Approximate values: calculated results with some random noise added.

What does approximate r²SCAN+rVV10 give for the unrelaxed work of separation of the ML PtS₂/IrTe₂ interface? about 0.15 J/m².
The binding energy (positive if they attract) (Fermi level at mid-gap) that approximate HSE06 assigns to the (P_Se + Mo_W) complex in 2H-tungsten diselenide (P6₃/mmc) is -0.02 eV.
We report the approximate r²SCAN lowest energy found relative to the nearest pair (charge +2, 4.5 Å apart) for the (V_O + Al_Y) complex in C-type yttrium oxide as about 1.13 eV.
Modelling the (V_O + C_O) complex in monoclinic hafnium oxide with approximate HSE06, one finds that the metastable transition level below conduction band (+1/0) is 3.93 eV.
Using approximate r²SCAN+rVV10 with HSE06 band edges, we find that the valence offset (film less substrate) for Fm-3m PbTe(111) on R-3m Bi2Te3(0001) is 0.91 eV.
Density functional theory with approximate HSE06 puts the segregation energy (from the interior of GaAs) for S_As at the Al₀.₅Ga₀.₅As/GaAs(001) interface (1.56×10¹⁴ atoms/cm²) at -0.1 eV.
The approximate HSE06 value of the transition level below conduction band (-1/-3) for the (V_O + Li_Be) complex in alpha-beryllium oxide (remark: Li_Be–v_O(-3) is lower with its parts further apart) is about -0.5 eV.
With exchange and correlation described by approximate HSE06+SOC, the electron barrier from the first layer into the second for the InAlP (In content 31.25%)/AlGaP (Al content 18.75%) interface, (001) orientation, at the in-plane lattice constant of AlP is about 0.34 eV.
System: niobium in copper at 500 K; functional: approximate r²SCAN; segregation energy at the deepest site: about -1.2 eV.
Note on Ge (111) contacted by Cr₃Ge: hole barrier with approximate r²SCAN with HSE06 band edges is 0.19 eV.
In the approximate r²SCAN (VASP, relaxed) description of the Sb_Si point defect with 4 Ti, 2 Ge and 2 Si neighbours in amorphous Ti₀.₃₃(Si,Ge)0.67 at its contact with the Si₀.₅Ge₀.₅ substrate (site 7 of sample 4), the segregation energy from the bulk is -1.03 eV.
Note that the approximate r²SCAN partition energy (inside In0.5Al0.5As less inside InP) for antimony sitting on arsenic or phosphorus sites where the In₀.₅Al₀.₅As layer meets the underlying InP(001) (1.43×10¹⁴ atoms/cm²) is -0.02 eV.
For the (V_O + V_O) complex in hexagonal lanthanum oxide (remark: v_O–v_O(+4) may not be converged), the transition level above valence band (+4/+3) expected from approximate PBE0 is about 3.32 eV.
With approximate r²SCAN, the segregation energy (from the interior of Si0.5Ge0.5) for substitutional Bi on Ge or Si sites at the Si₀.₅Ge₀.₅/Ge(001) interface (1.55×10¹⁴ atoms/cm²) (remark: the alloy is an ordered stand-in) is 0.0 eV.
At the approximate r²SCAN level, the unrelaxed work of separation for the Y/a-HfO₂ interface (remark: a learned potential made the glass) is about 3.96 J/m².
